These notes report only estimates from a machine-learned model of what the named methods would give, not calculations or measurements. Some random noise has been added.

Within the ML-r²SCAN approximation, the segregation energy (minimum dopant energy over interface sites minus its energy within the semiconductor) for one iron atom in an interstitial position at the junction of Zn and Ge(100) (remark: an idealized interface) takes the value about -1.95 eV.
Using ML-HSE06, we find that the binding energy (positive if they attract) (between neutral defects) for a complex of Hf at the W position and O at the Se position in 2H-tungsten diselenide is about 0.6 eV.
In ML-r²SCAN, the work of separation (relaxed, with the impurity staying on whichever surface gives the lower energy) associated with the In(101)/YF3(010) (β-YF3 type) interface with 7.2e14 atoms/cm² of sulfur (remark: not checked against measurements) is about 0.0 J/m².
If you need the work of separation (relaxed, with the impurity staying on whichever surface gives the lower energy) for an interface holding 13.5 aluminum atoms per square nanometre between Cd(0001) and LiNbO3(11-20) (lithium niobate type) (remark: not checked against measurements), ML-r²SCAN gives about 1.0 J/m².
For the binding energy (positive if they attract) (between neutral defects) of In on Si's site next to Zn on Si's site in diamond cubic Si (Fd-3m), ML-HSE06 yields 1.1 eV.
The entry for a nickel–aluminum defect pair (Ni_Ge–Al_Si) in zinc-blende Si0.5Ge0.5 (ordered alloy) records the ML-HSE06 complex binding energy (isolated defects minus complex) for neutral pair from neutral constituents as 0.40 eV.
[ML-HSE06] The association energy for neutral pair from neutral constituents (positive if bound) for Ge_Zn-Oᵢ in ZnSe is 3.06 eV.
For the (La_Ca–Cl_i) defect complex in calcium difluoride (CaF2) (Fm-3m), ML-HSE06 gives the binding energy (positive if they attract) (between neutral defects) as about 7.41 eV.
The interstitial trapping energy that ML-HSE06 assigns to Ge containing interstitial carbon attached to a single C4V defect (remark: all defects neutral) is 3.4 eV.
Here the film-substrate work of separation (including relaxation, with the impurity remaining on the surface where it is more stable) for a layer of In(101) on a substrate of ScPO4(100) (zircon type) with 1.1e15 atoms/cm² of chlorine sandwiched between them (remark: this method failed a lab check: a work of adhesion's change between two substrates) is given by ML-r2SCAN+rVV10 as 0.36 J/m².
Result for interstitial Au next to interstitial Ta in ZnTe (F-43m), ML-HSE06 level, pairing energy (neutral pair from neutral constituents, positive means attraction): 1.1 eV.
The total binding energy (energy released on assembling the neutral cluster from isolated neutral defects) that ML-HSE06 assigns to a single BTeV defect in Si is 3.7 eV.
